ML estimates for possibly hypothetical materials (not simulated directly)

ML-DFT-r2SCAN gives Ge(SeO3)2 (space group P-3) an electronic dielectric permittivity ε_el (r2SCAN meta-GGA) of 3.49.

ML-DFT-r2SCAN gives Li8GeO6 (space group R-3) an electronic part of the relative permittivity (ε_el) of 2.95.

ML-DFT-r2SCAN gives Ba16Ti7Re8CN40 (space group Pnma) an electronic part of the relative permittivity (ε_el) of 6.38.

ML-HSE06, on the structure from r²SCAN gives LaTa2O5N (space group P21) a HSE06 electronic dielectric constant of 5.23.

ML-DFT-r2SCAN gives Lu2BeZnS6 (space group P1) an electronic part of the relative permittivity (ε_el) of 6.12.

ML-DFT-HSE06 predicts that ordered Sr0.5Ca0.5GeO2 (space group Cmcm) has an electronic part of the relative permittivity (ε_el) of 4.44.

ML-DFT-r2SCAN gives Na2LiLa2B3N6 (space group Pn-3m) an electronic dielectric permittivity ε_el (r2SCAN meta-GGA) of 4.54.

ML-DFT-HSE06 gives ThTi3V2O11 (space group P21/m) an electronic part of the relative permittivity (ε_el) of 5.53.

ML-DFT-HSE06 gives LiNdSn3PtO10 (space group Cmmm) an electronic part of the relative permittivity (ε_el) of 4.33.

ML-DFT-r2SCAN predicts that CuYGaGeO6 (space group Pm) has an electronic dielectric permittivity ε_el (r2SCAN meta-GGA) of 4.46.

ML-DFT-r2SCAN predicts that Cs2LiVSe4 (space group P1) has an electronic dielectric permittivity ε_el (r2SCAN meta-GGA) of 4.38.

ML-DFT-r2SCAN predicts that Ga2Sn2Te5 (space group Pna21) has an electronic dielectric permittivity ε_el (r2SCAN meta-GGA) of 13.2.